Values estimated by a neural network for possibly hypothetical materials

When the junction between PbHfO3 and AgNbO3 (substrate: LaInO3(001)) is calculated with an ML model of a dielectric-dependent hybrid + SOC (remark: this method failed a lab check), the valence band step from the second layer to the first layer is 0.02 eV. When LaAl0.5Sc0.5O3/SrHf0.5Sn0.5O3 on NaTa0.5Nb0.5O3(001) is calculated with an ML model of a dielectric-dependent hybrid + SOC (remark: this method failed a lab check), the valence band step from the second layer to the first layer is 0.64 eV. When the junction between β-Ga1.75Al0.25O3 and β-Al0.75In0.5Ga0.75O3 (substrate: β-Al0.75In0.25GaO3(010)) is calculated with an ML model of a dielectric-dependent hybrid + SOC (remark: this method failed a lab check), the valence band step from the second layer to the first layer is -0.02 eV. We ran an ML model of a dielectric-dependent hybrid + SOC on the junction between β-Ga0.5Al1.5O3 and β-AlGa0.75In0.25O3 (substrate: β-Al0.5Ga1.5O3(010)) (remark: this method failed a lab check) and found that its valence band step from the second layer to the first layer is -0.06 eV. We ran an ML model of a dielectric-dependent hybrid + SOC on the junction between BiIn0.5Sc0.5O3 and Ca0.5Sr0.5ZrO3 (substrate: BiSc0.5In0.5O3(001)) (remark: this method failed a lab check) and found that its valence band step from the second layer to the first layer is 1.24 eV. We ran an ML model of a dielectric-dependent hybrid + SOC on the junction between SrSnO3 and Pb0.5Sr0.5SnO3 (substrate: BaSnO3(001)) (remark: this method failed a lab check) and found that its valence band step from the second layer to the first layer is -0.93 eV. When the junction between Y0.5La0.5ScO3 and KTaO3 (substrate: YGa0.75Lu0.25O3(001)) is calculated with an ML model of a dielectric-dependent hybrid + SOC (remark: this method failed a lab check), the valence band step from the second layer to the first layer is 0.22 eV. When the junction between CaHfO3 and AgNb0.5Ta0.5O3 (substrate: BaTiO3(001)) is calculated with an ML model of a dielectric-dependent hybrid + SOC (remark: this method failed a lab check), the valence band step from the second layer to the first layer is -1.10 eV. When the junction between β-Ga1.25Al0.75O3 and β-Ga1.75In0.25O3 (substrate: β-Al0.25Ga1.75O3(001)) is calculated with an ML model of a dielectric-dependent hybrid + SOC (remark: this method failed a lab check), the valence band step from the second layer to the first layer is -0.07 eV. When the junction between β-AlGa0.5In0.5O3 and β-Al1.5In0.25Ga0.25O3 (substrate: β-Al0.75Ga1.25O3(−201)) is calculated with an ML model of a dielectric-dependent hybrid + SOC (remark: this method failed a lab check), the valence band step from the second layer to the first layer is 0.46 eV. When the junction between SrTi0.25Sn0.75O3 and Sr0.5Ba0.5GeO3 (substrate: BaTi0.75Ge0.25O3(001)) is calculated with an ML model of a dielectric-dependent hybrid + SOC (remark: this method failed a lab check), the valence band step from the second layer to the first layer is -0.63 eV. We ran an ML model of a dielectric-dependent hybrid + SOC on the junction between PbZrO3 and PbHfO3 (substrate: Ba0.5Sr0.5HfO3(001)) (remark: this method failed a lab check) and found that its valence band step from the second layer to the first layer is 0.04 eV. We ran an ML model of a dielectric-dependent hybrid + SOC on the junction between β-In0.5Al0.5GaO3 and β-Ga2O3 (substrate: β-Al0.25Ga1.75O3(001)) (remark: this method failed a lab check) and found that its valence band step from the second layer to the first layer is 0.25 eV. When NaTaO3/Ba0.5Pb0.5Sn0.25Ti0.75O3 on Sr0.5Pb0.5Sn0.75Ti0.25O3(001) is calculated with an ML model of a dielectric-dependent hybrid + SOC (remark: this method failed a lab check), the valence band step from the second layer to the first layer is -0.60 eV. When the junction between β-Ga1.75In0.25O3 and β-Ga0.5Al1.5O3 (substrate: β-Al0.75Ga1.25O3(010)) is calculated with an ML model of a dielectric-dependent hybrid + SOC (remark: this method failed a lab check), the valence band step from the second layer to the first layer is 0.14 eV. We ran an ML model of a dielectric-dependent hybrid + SOC on β-Al0.5In0.25Ga1.25O3/β-Al1.25In0.5Ga0.25O3 on β-In0.25Ga1.75O3(−201) (remark: this method failed a lab check) and found that its valence band step from the second layer to the first layer is 0.12 eV. When β-AlIn0.25Ga0.75O3/β-Al1.5In0.5O3 on β-In0.25Ga1.75O3(010) is calculated with an ML model of a dielectric-dependent hybrid + SOC (remark: this method failed a lab check), the valence band step from the second layer to the first layer is 0.17 eV. When the junction between LaInO3 and Pb0.5Sr0.5TiO3 (substrate: YInO3(001)) is calculated with an ML model of a dielectric-dependent hybrid + SOC (remark: this method failed a lab check), the valence band step from the second layer to the first layer is -0.78 eV. When the junction between LaSc0.25Al0.75O3 and LaAlO3 (substrate: Sr0.5Pb0.5Sn0.75Ti0.25O3(001)) is calculated with an ML model of a dielectric-dependent hybrid + SOC (remark: this method failed a lab check), the valence band step from the second layer to the first layer is -0.07 eV. We ran an ML model of a dielectric-dependent hybrid + SOC on β-Ga2O3/β-Al0.75In0.5Ga0.75O3 on β-AlIn0.25Ga0.75O3(001) (remark: this method failed a lab check) and found that its valence band step from the second layer to the first layer is -0.16 eV. We ran an ML model of a dielectric-dependent hybrid + SOC on LaScO3/LaAl0.75Lu0.25O3 on KTaO3(001) (remark: this method failed a lab check) and found that its valence band step from the second layer to the first layer is -0.22 eV. When the junction between SrSn0.5Hf0.5O3 and BaSn0.25Hf0.75O3 (substrate: LaScO3(001)) is calculated with an ML model of a dielectric-dependent hybrid + SOC (remark: this method failed a lab check), the valence band step from the second layer to the first layer is -0.13 eV. When the junction between BiSc0.25Al0.75O3 and BiGaO3 (substrate: SrTiO3(001)) is calculated with an ML model of a dielectric-dependent hybrid + SOC (remark: this method failed a lab check), the valence band step from the second layer to the first layer is -0.22 eV. We ran an ML model of a dielectric-dependent hybrid + SOC on SrZr0.75Ti0.25O3/PbHfO3 on SrHf0.75Ti0.25O3(001) (remark: this method failed a lab check) and found that its valence band step from the second layer to the first layer is -1.13 eV.